Estimates for ideal, clean interfaces

Within estimated r2SCAN+rVV10, MgSiN₂(010) [Pna2₁]/Rb₂SnCl₆(100) [Fm3̄m] is found to have a W_sep of 0.37 J m-2.
Within estimated r2SCAN+rVV10, FeAl₃Si₂(001) [Pbcn]/ZrSi₂(010) [Cmcm] is found to have a W_sep of 3.14 J m-2.
Within estimated r2SCAN+rVV10, Hf(101̄0) [P6₃/mmc]/As(0001) [R3̄m] is found to have a W_sep of 2.85 J m-2.
CuPd(110)/NbSi₂(0001) was studied in estimated r2SCAN+rVV10 (remark: this method has passed no lab check, and failed one on pairs that react), where its W_sep equals 3.98 J m-2.